## cubic BaMoO<sub>3</sub> (100) on pyroxene-type BiGaO<sub>3</sub> (001)
ML-r²SCAN+rVV10 results
remark: this method failed a lab check
W<sub>sep</sub>: 1.63 J m⁻²

## rhombohedral Ba<sub>5</sub>Bi<sub>6</sub>O<sub>18</sub> in R3, #146
ML-DFT (r2SCAN) results
shear modulus μ: 52 GPa

## triclinic RbHg<sub>2</sub>H<sub>2</sub>O<sub>2</sub>F<sub>5</sub> in P-1, #2
ML-PBEsol+U results
remark: without LO-TO splitting
top zone-centre optical mode: 3365 cm^-1

## tetragonal LiAlCr<sub>4</sub>O<sub>6</sub> in I-4m2, #119
ML-PBEsol+U, on the structure from r²SCAN+U results
optical dielectric constant: 5.78

## triclinic Ag<sub>2</sub>RhS<sub>4</sub> in P-1, #2
ML-hybrid DFT (HSE06) results
estimated electronic band gap: 0.00 eV

## amorphous silicon boron oxynitride (Si<sub>0.6</sub>B<sub>0.4</sub>O<sub>1.518</sub>N<sub>0.188</sub>)
ML-r²SCAN+rVV10 results
remark: a learned potential made the glass
ΔE<sub>f</sub>: -2.56 eV per atom

## a-Si<sub>0.45</sub>S<sub>0.39</sub>Ge<sub>0.16</sub>
ML-r²SCAN+rVV10 results
remark: a learned potential made the glass
elastic modulus (E): 49.6 GPa

## Cs2Se3 in P21/m
ML-hybrid DFT (HSE06) results
estimated electronic band gap: 1.80 eV

## monoclinic BiSc<sub>2</sub>O<sub>5</sub> in C2/c, #15
ML-DFT (r2SCAN) results
static dielectric constant ε<sub>0</sub>: 25.4

## monoclinic SrCaEuBiO<sub>6</sub> in P2<sub>1</sub>/m, #11
ML-r²SCAN+rVV10 results
estimated electronic band gap: 0.61 eV

## In<sub>x</sub>Ga<sub>1−x</sub>As (x = 0.375)/In<sub>0.875</sub>Al<sub>0.125</sub>As<sub>0.8125</sub>Sb<sub>0.1875</sub> heterostructure (substrate: InP(001))
ML-HSE06 with spin–orbit coupling results
remark: this method failed a lab check
conduction-band offset (In<sub>0.875</sub>Al<sub>0.125</sub>As<sub>0.8125</sub>Sb<sub>0.1875</sub> minus In<sub>0.375</sub>Ga<sub>0.625</sub>As): 0.03 eV

## trigonal CaAu<sub>2</sub>Sn in P321, #150
ML-DFT (r2SCAN) results
bulk elastic modulus: 71 GPa